Estimates, from a fitted model

# ML-estimated fundamental gap [electron volts]; ML-estimated static dielectric constant; ML-estimated formation enthalpy per atom [eV/at.]; ML-estimated melting temperature T_m [K]; ML-estimated total thermal conductivity [W/(m K)]
LiZn₀.₆Mg₀.₄Sb | 1.04 16.8 -0.50 1100 3.3
TbTiO₃ | 1.14 15.1 -3.58 2400 3.1
NaCl0.6O0.4 [Fm-3m] | 3.37 6.5 -1.74 860 2.4
Sb₂SiO₅ | 4.02 14.4 -2.08 1100 2.8
Co₂Mn₀.₇Mg₀.₃S₄ | 0.58 14.6 -0.68 1300 3.6
Cu2Zn0.57Cd0.43SnS4 | 1.41 10.8 -0.56 1200 2.8
ZnW0.43Mo0.57O4 | 3.47 11.1 -2.01 1400 2.1
Mn₀.₁Mg₃.₉HgTe₅ | 1.84 9.6 -0.83 1200 1.4
NbTlGe₃O₉ [P-6c2, #188] | 3.79 14.4 -2.01 1400 1.8
F₁₁O₅Y₇ | 7.78 10.5 -4.32 2000 4.8
BiSbRuO₆ | 1.11 27.7 -1.39 1400 4.7
Pr0.96Nd0.04AlO3 [R-3c] | 5.74 23.3 -3.69 2200 6.6
scandium(III) molybdate | 3.94 8.4 -2.56 1400 3.6
Er3TeO6Cl3 | 3.78 11.6 -2.86 1600 1.9
InSb0.72As0.28 | 0.12 16.0 -0.18 870 6.4
LiAg₃InSe₄ | 1.41 9.5 -0.51 1000 0.53
Rb₂H₂Sn₅S₃ | 1.52 13.8 -0.47 630 0.9
CN₆ | 4.95 3.86 0.70 280 4.3
Ho1.99Eu0.01O2S | 4.66 13.2 -3.69 2400 7.1
Na₂Sr₂Ta₂Y₂O₁₁ | 4.57 25.7 -3.26 2200 1.9
Bi₃Hg₀.₁IIn₁.₉Se₇ | 1.22 48.9 -0.43 1000 0.49
CoBrO | 2.49 6.7 -0.91 1000 5.8
S₀.₀₆TePb₀.₉₄ | 0.31 382 -0.36 1100 1.6
Cu₁.₉₂O₀.₇₈N₀.₁₈Br₀.₁₂ | 2.06 8.9 -0.39 1200 1.7
BaPt₂Se₃ | 1.28 13.7 -0.98 1400 1.4
Mg₂NbVBi₂O₁₀ | 2.82 19.6 -2.35 1300 1.4
TiTlS₁.₅Te₀.₅ | 0.75 39.7 -1.02 1200 1.5
BaBRhO₃F₂ | 2.46 8.9 -2.63 1400 3.0
Ga₀.₀₁Al₀.₉₉CuSe₂ | 2.66 8.3 -0.79 1400 3.1
Tl₂CdSiSe₄ [I-42m, #121] | 1.68 22.6 -0.53 980 0.45
FeOBr | 2.30 10.1 -1.25 1000 6.9
Ge₀.₇TePb₀.₃ | 0.51 74 -0.27 810 0.9